Estimates, from a fitted model

# ML-estimated Young's modulus [GPa]; ML-estimated enthalpy of formation [eV/atom]
Pd6Sb 111 -0.30
MnN0.931C0.049 231 -0.40
NaKMoH4O6 33.0 -1.6
Sr3Li3Ni2B2 (No. 139) 40.4 -0.18
ZnAg2S2 (No. 96) 54 -0.43
Ta0.1Ti0.9C0.98 472 -1.0
CuPt5 (P4/mmm) 203 -0.03
Zr4Tl2S9 56 -1.6
OHfSb 138 -2.0
LiCdTbSe3 53 -1.5
Li2As2La 93 -1.1
Ta0.27Fe0.73 253 -0.11
ScGe3 131 -0.48
Ti0.6V0.4C 475 -0.8
Ti3Si0.07Ge0.93C2 320 -0.9
In9Gd11Co4 84 -0.52
LiYC 115 -0.40
Ru2O3 (R-3c) 250 -1.0
AlCr2N 249 -0.53
K0.92Na0.08 2.77 -0.02
Nb1.42Mn1.58 222 -0.14
Fe0.98Ru0.02Ge4 154 -0.03
AlIr2Pt3 276 -0.45
CaC3 90 -0.01